The following values are all machine-learning estimates of the named functional's results, rather than calculations or measurements. Some random noise has been added.

For C on P's site next to Cl on P's site in zinc-blende InP (F-43m), we find the ML-predicted hybrid DFT (HSE06) binding energy (positive if they attract) (between neutral defects) to be about 1.5 eV.
System: Fe on Cu's site next to Pd on Cu's site in Cu2O (Pn-3m); functional: ML-predicted hybrid DFT (HSE06); binding energy (positive if they attract) (between neutral defects): 1.3 eV.
With ML-predicted hybrid DFT (HSE06), the E_bind for neutral pair from neutral constituents (positive = bound) for a molybdenum–aluminum defect pair (Mo_i–Al_Zn) in zinc-blende ZnTe is 0.6 eV.
For C on Ge's site next to Y on Ge's site in rutile GeO2 (P42/mnm), the ML-predicted hybrid DFT (HSE06) E_b (isolated defects minus complex) for neutral defects is about 1.4 eV.
When the (P(Si)–V(Si)) defect complex in HfSiO₄ (I4₁/amd) is treated with ML-predicted hybrid DFT (HSE06), the binding energy (> 0 is attractive) for neutral defects is 3.8 eV.
Here the binding energy of the complex (neutral pair from neutral constituents, energy cost of separating the pair) for the Al$_{i}$–Ag$_{B}$ center in zinc-blende BAs is given by ML-predicted hybrid DFT (HSE06) as 2.5 eV.
For C replacing O complexed with As replacing O in α-quartz germanium dioxide, the binding energy of the complex (neutral pair from neutral constituents, positive if bound) at the ML-predicted hybrid DFT (HSE06) level of theory is 2.56 eV.
For the Ga_Ge-Ti_i associate in α-quartz GeO2, the ML-predicted hybrid DFT (HSE06) binding energy for neutral defects (positive if bound) is about 4.0 eV.
As for interstitial Co next to interstitial Nb in ceria (CeO2) (Fm-3m), the binding energy (positive if they attract) (between neutral defects) with ML-predicted hybrid DFT (HSE06) comes out at 0.9 eV.
We consider the (Nb_{i} + P_{O}) complex in alpha-quartz SiO2 (P3221), for which the ML-predicted hybrid DFT (HSE06) binding energy Eb (energy cost of separating the pair) for neutral pair from neutral constituents is 5.12 eV.
